| crystal | symmetry | theory | band gap Eg including spin-orbit coupling (r2SCAN) [eV] |
|---|---|---|---|
| tetragonal CdAcAsO | P4/nmm, no. 129 | ML-r2SCAN+SOC | 1.2 |
| monoclinic Mg2Cu2PoO6 | C2/m, no. 12 | ML-r2SCAN+SOC | 1.2 |